Q: What does ML-DFT (r2SCAN) give for cubic TiCuSb in #216?
A: The average phonon frequency ⟨ω⟩ is 161 cm^-1.

Task: estimate the ML-r2SCAN+U result for tetragonal Y3Fe2Ga3O12 in #112.
Answer: average phonon frequency ⟨ω⟩ 355 cm^-1

Task: estimate the ML-r2SCAN+U result for monoclinic SrTeO3 in #14.
Answer: average phonon frequency ⟨ω⟩ 298 cm^-1

Q: What does ML-r2SCAN+U give for Ba5Ho8Hg4O21 in I4/m?
A: The average phonon frequency ⟨ω⟩ is 253 cm^-1.

Task: estimate the ML-r2SCAN+rVV10 result for Zn4TeSe3 in R3m.
Answer: average phonon frequency ⟨ω⟩ 147 cm^-1

Task: estimate the ML-DFT (r2SCAN) result for monoclinic Ca3NF3 in #11.
Answer: average phonon frequency ⟨ω⟩ 261 cm^-1

Task: estimate the ML-r2SCAN+U result for rhombohedral BaMg3V3Cr2Ga3O16 in #148.
Answer: average phonon frequency ⟨ω⟩ 387 cm^-1

Q: What does ML-r2SCAN+rVV10 give for orthorhombic HgZn2Te2Se in #36?
A: The average phonon frequency ⟨ω⟩ is 120 cm^-1.

Q: What does ML-DFT (r2SCAN) give for cubic Tb2CdS4 in #227?
A: The average phonon frequency ⟨ω⟩ is 177 cm^-1.

Q: What does ML-DFT (r2SCAN) give for CaNiCuP2 in I-4m2?
A: The average phonon frequency ⟨ω⟩ is 214 cm^-1.

Q: What does ML-DFT (r2SCAN) give for orthorhombic Al5As3Te3 in #25?
A: The average phonon frequency ⟨ω⟩ is 206 cm^-1.

Task: estimate the ML-DFT (r2SCAN) result for CaZn3Se4 in Cm.
Answer: average phonon frequency ⟨ω⟩ 148 cm^-1